Approximate values from a learned model (not calculations):

At the ML model of a dielectric-dependent hybrid with spin–orbit coupling level, a PbSn₀.₇₅Hf₀.₂₅O₃/BaZrO₃ heterostructure, (001) orientation, at the in-plane lattice constant of PbSn₀.₅Ti₀.₅O₃ (remark: this method failed a lab check) shows a hole barrier from the first layer into the second of 0.91 eV.
At the ML model of a dielectric-dependent hybrid with spin–orbit coupling level, a β-Ga₀.₅Al₁.₅O₃/β-AlGa₀.₇₅In₀.₂₅O₃ heterostructure, (001) orientation, at the in-plane lattice constant of β-AlGaO₃ (remark: this method failed a lab check) shows a hole barrier from the first layer into the second of -0.22 eV.
At the ML model of a dielectric-dependent hybrid with spin–orbit coupling level, an AgTaO₃/PbTi₀.₅Sn₀.₅O₃ heterostructure, (001) orientation, at the in-plane lattice constant of NdScO₃ (remark: this method failed a lab check) shows a hole barrier from the first layer into the second of -0.18 eV.
At the ML model of a dielectric-dependent hybrid with spin–orbit coupling level, a BaZrO₃/Y₀.₅La₀.₅LuO₃ heterostructure, (001) orientation, at the in-plane lattice constant of SrTiO₃ (remark: this method failed a lab check) shows a hole barrier from the first layer into the second of -0.93 eV.
According to an ML model of a dielectric-dependent hybrid with spin–orbit coupling, a SrHf₀.₂₅Zr₀.₇₅O₃/CaZrO₃ heterostructure, (001) orientation, at the in-plane lattice constant of BaTiO₃ (remark: this method failed a lab check) has a hole barrier from the first layer into the second of -0.05 eV.
According to an ML model of a dielectric-dependent hybrid with spin–orbit coupling, a LaGaO₃/Pb₀.₅Ca₀.₅SnO₃ heterostructure, (001) orientation, at the in-plane lattice constant of BaTiO₃ (remark: this method failed a lab check) has a hole barrier from the first layer into the second of -0.72 eV.
According to an ML model of a dielectric-dependent hybrid with spin–orbit coupling, a Pb₀.₅Ca₀.₅SnO₃/LaY₀.₅Ga₀.₅O₃ heterostructure, (001) orientation, at the in-plane lattice constant of KTa₀.₂₅Nb₀.₇₅O₃ (remark: this method failed a lab check) has a hole barrier from the first layer into the second of 0.74 eV.
At the ML model of a dielectric-dependent hybrid with spin–orbit coupling level, a Ba₀.₅Pb₀.₅Zr₀.₂₅Ti₀.₇₅O₃/SrTi₀.₅Sn₀.₅O₃ heterostructure, (001) orientation, at the in-plane lattice constant of SrTiO₃ (remark: this method failed a lab check) shows a hole barrier from the first layer into the second of 1.27 eV.
According to an ML model of a dielectric-dependent hybrid with spin–orbit coupling, a PbGe₀.₇₅Hf₀.₂₅O₃/BiAlO₃ heterostructure, (001) orientation, at the in-plane lattice constant of AgTa₀.₂₅Sb₀.₇₅O₃ (remark: this method failed a lab check) has a hole barrier from the first layer into the second of 0.16 eV.
At the ML model of a dielectric-dependent hybrid with spin–orbit coupling level, a NaTaO₃/Pb₀.₅Ba₀.₅TiO₃ heterostructure, (001) orientation, at the in-plane lattice constant of GdScO₃ (remark: this method failed a lab check) shows a hole barrier from the first layer into the second of -1.03 eV.
At the ML model of a dielectric-dependent hybrid with spin–orbit coupling level, SrTiO3/LaAl0.5Lu0.5O3 on SrTiO3(001) (remark: this method failed a lab check) shows a hole barrier from the first layer into the second of 0.04 eV.
At the ML model of a dielectric-dependent hybrid with spin–orbit coupling level, a β-AlGa₀.₇₅In₀.₂₅O₃/β-Al₀.₂₅In₀.₂₅Ga₁.₅O₃ heterostructure, (2̄01) orientation, at the in-plane lattice constant of β-Al₀.₂₅Ga₁.₇₅O₃ (remark: this method failed a lab check) shows a hole barrier from the first layer into the second of -0.18 eV.
At the ML model of a dielectric-dependent hybrid with spin–orbit coupling level, a β-In₀.₂₅Al₀.₇₅GaO₃/β-Ga₀.₇₅Al₁.₂₅O₃ heterostructure, (001) orientation, at the in-plane lattice constant of β-Al₁.₂₅In₀.₂₅Ga₀.₅O₃ (remark: this method failed a lab check) shows a hole barrier from the first layer into the second of 0.20 eV.
According to an ML model of a dielectric-dependent hybrid with spin–orbit coupling, KNbO3/PbHfO3 on LaScO3(001) (remark: this method failed a lab check) has a hole barrier from the first layer into the second of -0.60 eV.
At the ML model of a dielectric-dependent hybrid with spin–orbit coupling level, a β-Ga₂O₃/β-In₀.₅Al₀.₅GaO₃ heterostructure, (010) orientation, at the in-plane lattice constant of β-Al₀.₇₅In₀.₅Ga₀.₇₅O₃ (remark: this method failed a lab check) shows a hole barrier from the first layer into the second of -0.16 eV.
At the ML model of a dielectric-dependent hybrid with spin–orbit coupling level, a β-Al₀.₇₅In₀.₅Ga₀.₇₅O₃/β-AlGaO₃ heterostructure, (001) orientation, at the in-plane lattice constant of β-AlIn₀.₅Ga₀.₅O₃ (remark: this method failed a lab check) shows a hole barrier from the first layer into the second of 0.15 eV.
At the ML model of a dielectric-dependent hybrid with spin–orbit coupling level, a Pb₀.₅Ba₀.₅HfO₃/SrSnO₃ heterostructure, (001) orientation, at the in-plane lattice constant of AgNbO₃ (remark: this method failed a lab check) shows a hole barrier from the first layer into the second of 1.30 eV.
At the ML model of a dielectric-dependent hybrid with spin–orbit coupling level, β-AlIn0.25Ga0.75O3/β-AlGaO3 on β-Ga2O3(−201) (remark: this method failed a lab check) shows a hole barrier from the first layer into the second of 0.14 eV.
According to an ML model of a dielectric-dependent hybrid with spin–orbit coupling, BaSn0.75Ti0.25O3/Ba0.5Sr0.5HfO3 on SrZrO3(001) (remark: this method failed a lab check) has a hole barrier from the first layer into the second of 0.19 eV.
According to an ML model of a dielectric-dependent hybrid with spin–orbit coupling, a BaTi₀.₇₅Sn₀.₂₅O₃/Na₀.₅K₀.₅TaO₃ heterostructure, (001) orientation, at the in-plane lattice constant of LaIn₀.₅Lu₀.₅O₃ (remark: this method failed a lab check) has a hole barrier from the first layer into the second of 0.02 eV.
At the ML model of a dielectric-dependent hybrid with spin–orbit coupling level, a LaLuO₃/Sr₀.₅Ba₀.₅ZrO₃ heterostructure, (001) orientation, at the in-plane lattice constant of BaZr₀.₇₅Sn₀.₂₅O₃ (remark: this method failed a lab check) shows a hole barrier from the first layer into the second of 0.68 eV.
At the ML model of a dielectric-dependent hybrid with spin–orbit coupling level, a PbSnO₃/LaY₀.₅Ga₀.₅O₃ heterostructure, (001) orientation, at the in-plane lattice constant of Ba₀.₅Pb₀.₅TiO₃ (remark: this method failed a lab check) shows a hole barrier from the first layer into the second of 0.59 eV.
At the ML model of a dielectric-dependent hybrid with spin–orbit coupling level, Sr0.5Pb0.5TiO3/LaScO3 on KTaO3(001) (remark: this method failed a lab check) shows a hole barrier from the first layer into the second of 0.95 eV.
According to an ML model of a dielectric-dependent hybrid with spin–orbit coupling, a PbHfO₃/SrHf₀.₂₅Zr₀.₇₅O₃ heterostructure, (001) orientation, at the in-plane lattice constant of KTaO₃ (remark: this method failed a lab check) has a hole barrier from the first layer into the second of 1.20 eV.
At the ML model of a dielectric-dependent hybrid with spin–orbit coupling level, β-Al0.5In0.5GaO3/β-Al0.25In0.25Ga1.5O3 on β-Al1.25Ga0.75O3(−201) (remark: this method failed a lab check) shows a hole barrier from the first layer into the second of 0.31 eV.
At the ML model of a dielectric-dependent hybrid with spin–orbit coupling level, a β-AlGaO₃/β-In₀.₅Al₁.₅O₃ heterostructure, (010) orientation, at the in-plane lattice constant of β-Al₀.₅Ga₁.₅O₃ (remark: this method failed a lab check) shows a hole barrier from the first layer into the second of 0.23 eV.
According to an ML model of a dielectric-dependent hybrid with spin–orbit coupling, AgNbO3/AgSbO3 on SrTiO3(001) (remark: this method failed a lab check) has a hole barrier from the first layer into the second of 0.23 eV.
According to an ML model of a dielectric-dependent hybrid with spin–orbit coupling, a BaTi₀.₂₅Zr₀.₇₅O₃/LaLuO₃ heterostructure, (001) orientation, at the in-plane lattice constant of PrScO₃ (remark: this method failed a lab check) has a hole barrier from the first layer into the second of -0.65 eV.
According to an ML model of a dielectric-dependent hybrid with spin–orbit coupling, a β-Ga₁.₂₅Al₀.₇₅O₃/β-Al₁.₂₅In₀.₂₅Ga₀.₅O₃ heterostructure, (2̄01) orientation, at the in-plane lattice constant of β-Al₀.₂₅Ga₁.₇₅O₃ (remark: this method failed a lab check) has a hole barrier from the first layer into the second of -0.01 eV.
At the ML model of a dielectric-dependent hybrid with spin–orbit coupling level, a β-Al₀.₂₅In₀.₂₅Ga₁.₅O₃/β-Al₀.₇₅In₀.₅Ga₀.₇₅O₃ heterostructure, (001) orientation, at the in-plane lattice constant of β-Al₁.₂₅Ga₀.₇₅O₃ (remark: this method failed a lab check) shows a hole barrier from the first layer into the second of -0.13 eV.
According to an ML model of a dielectric-dependent hybrid with spin–orbit coupling, a PbSn₀.₅Hf₀.₅O₃/SrSnO₃ heterostructure, (001) orientation, at the in-plane lattice constant of PbSnO₃ (remark: this method failed a lab check) has a hole barrier from the first layer into the second of 1.25 eV.
At the ML model of a dielectric-dependent hybrid with spin–orbit coupling level, β-Al0.25Ga1.75O3/β-Al0.25In0.5Ga1.25O3 on β-Al0.25Ga1.75O3(010) (remark: this method failed a lab check) shows a hole barrier from the first layer into the second of -0.14 eV.